Values estimated by a neural network for real and hypothetical materials (not first-principles results):

Task: estimate the ML-r²SCAN+rVV10 with HSE06 band edges result for Pm-3m MgAu(100) on Fm-3m GeTe(111) (remark: this method failed a lab check).
Answer: electron barrier 0.2 eV

Q: What does ML-HSE06 give for Y6Sc2AgSe4 (space group Cmcm)?
A: The estimated band gap is 0.0 eV.

Q: What does ML-r2SCAN give for crystalline VHfN2 on amorphous HfO2 with 7 O/nm² between them (remark: a learned potential made the glass)?
A: The unrelaxed work of separation is 4.3 J/m².

Q: What does ML-r²SCAN on a learned potential's paths give for Sc migration by the vacancy mechanism in ScVO4 (space group I41/amd) (charge: 3, path: the easiest)?
A: The migration barrier is 2.1 eV.